Estimated by a model fitted to DFT

## monoclinic ZrO₂ in No. 14, Ca_Zr–Ba_Zr complex
ML-estimated HSE06 results
association energy for Ba_Zr⁰ + Ca_Zr²⁻ → (Ba_Zr-Ca_Zr)²⁻ (positive if bound): 0.92 eV

## monoclinic HfO₂ in No. 14, Se_O–Al_Hf complex
ML-estimated HSE06 results
remark: shallow levels aren't counted
ε(7+/5+) − Ev: 0.54 eV

## Si, Nᵢ–Zn_Si complex
ML-HSE06 results
association energy for Fermi level at the valence band maximum (positive if bound): 1.5 eV

## GaN, Mnᵢ–Be_Ga complex
ML-predicted HSE06 results
association energy for neutral defects (positive if bound): 3.4 eV

## α-Al2O3 in R-3c, Be on Al's site next to interstitial Ni
ML-HSE06 results
remark: shallow levels aren't counted
ε(3+/2+) − Ev: 0.33 eV

## 3C-SiC in F-43m, N on C's site next to Ru on Si's site
ML-HSE06 results
association energy for neutral defects (positive if bound): 0.69 eV

## c-BN, Naᵢ–La_B complex
surrogate HSE06 results
remark: shallow levels aren't counted
ε(1+/0) − Ev: 5.3 eV

## HfZrO₄ in No. 7, Cu_Zr–Be_Zr complex, an ordered alloy
ML-HSE06 results
remark: shallow levels aren't counted
ε(2-/3-) − Ev: 1.88 eV